Estimates, from a fitted model

Columns: ML-estimated heat of formation [eV/atom]; ML-estimated modulus of compression [GPa]; ML-estimated thermal conductivity [W/(m K)]; ML-estimated Debye temperature [K]; ML-estimated melting point [K]
titanium orthosilicate (TiSiO4): -3.2, 173, 6.1, 727, 1677
O6STi2: -2.6, 59, 2.9, 449, 1216
TaV3 (Immm): -0.07, 171, 19, 302, 2131
TiMn3Br10: -1.2, 14.2, 0.75, 138, 629
AuI2: -0.05, 16.7, 1.1, 108, 607
K3Ca2F7: -3.6, 44.6, 3.4, 386, 1275
ditungsten nitride (W2N): -0.18, 382, 28, 405, 2592
CdSe4S: -0.23, 29.6, 0.9, 178, 758
S3Se10Sr13: -2.4, 48.6, 5.3, 268, 2244
MgHo2O4: -3.7, 140, 3.5, 439, 2353
Ba6Ni7F26: -3.1, 59, 2.2, 332, 1335
Fe4Re2O13: -1.7, 197, 7.2, 493, 1408
CaCd3: -0.29, 45.4, 48, 223, 947
Bi2Y5F21: -3.8, 84, 1.5, 361, 1243
Na8PbS6: -1.1, 28.1, 1.3, 271, 1063
Rb2EuBr5: -2.0, 14.6, 0.9, 124, 875
TlSH: -0.23, 14.6, 0.9, 124, 525
K2TiI6: -1.2, 12.1, 0.49, 114, 736
Cu6Ge7Se2S11: -0.40, 68, 1.8, 301, 1002
YSn: -0.9, 69, 22, 281, 1866
Co65Fe23Pt12: -0.10, 183, 65, 369, 1645
CaNbSi3: -0.55, 109, 15, 513, 1745
Lu4Bi2O9: -2.9, 105, 1.9, 311, 1817
Na2CrBi2Te7: -0.42, 27.0, 0.62, 141, 836
TlAs (Fm-3m): -0.01, 46.5, 6.5, 155, 674
Al6I4O2: -1.1, 21.1, 2.3, 202, 939
Nd10S19: -2.1, 82, 1.9, 313, 1874
KMgScI6: -1.4, 13.2, 0.78, 126, 841
K3AgS2: -1.1, 21.3, 1.5, 195, 1004
ScYEu3: -0.06, 19.6, 1.8, 146, 1038
Mg3Pt2: -0.71, 98, 61, 289, 1449
tristrontium dinitride (Sr3N2): -0.70, 61, 2.4, 292, 1527